| Formula | Functional | Density (d) [g/cm^3] |
|---|---|---|
| a-Ge$_{41}$Sb$_{24}$S$_{35}$ | an ML model of a learned potential | 4.40 |